Machine-learning estimates for materials that may not exist:

We ran ML-r2SCAN+rVV10 on LaNa₃S₆Y₂ (Pm) and found that its mean electron mass is 0.67 electron masses.
We ran ML-r2SCAN with HSE06 band edges on the H interstitial in BiCu₂LaO₂Se₂ (P4mm) (at the allowed chemical potentials that minimize its formation energy) (remark: further charges may be stable) and found that its formation energy with Fermi level in mid gap is 1.30 eV.
When the tetragonal copper gallium sulfide (101)/cubic ceria (110) heterointerface is calculated with ML-r2SCAN+rVV10 with HSE06 band edges, the valence offset (film less substrate) is 1.81 eV.
We ran ML-DFT-r2SCAN on Ni₄O₁₂Sr₂Ti₃ (I4/mmm) and found that its electronic permittivity is 5.37.
When the (20-21) surface of RhHf2O6 (P-31m) is calculated with ML-DFT-r2SCAN, the surface energy is 1.28 J/m².
When the O self-interstitial in Cu₂Nb₈O₂₁ (C2/m) is calculated with ML-DFT-HSE06 (remark: further charges may be stable), the transition level above valence band (+1/0) is 0.56 eV.
When Nb₂Ni₆O₁₇W₂ (Cc) is calculated with ML-r2SCAN+U+rVV10, the energy of formation is -1.94 eV per atom.
We ran ML-DFT-r2SCAN on HfNaO₃Rb (C2/c) and found that its mean electron mass is 0.48 electron masses.
When Mg₅Ta₄W₂ (P1̄) is calculated with ML-DFT-r2SCAN, the plasma frequency is 3.19 eV.
When the interface between Nb₃Ir and amorphous zirconia, with 2 interfacial O atoms per nm² is calculated with ML-DFT-r2SCAN (remark: a learned potential made the glass), the unrelaxed work of separation is 3.70 J/m².
We ran ML-r2SCAN+rVV10 on Cu3Au(111) on ZrN(001) (rock salt structure) (remark: this method failed a lab check) and found that its work of separation is 2.39 J/m².
We ran ML-DFT-r2SCAN on the (111) surface plane of GaO₆Y₃ (Ia3̄) (from the bulk band edges) and found that its ionization potential is 6.01 eV.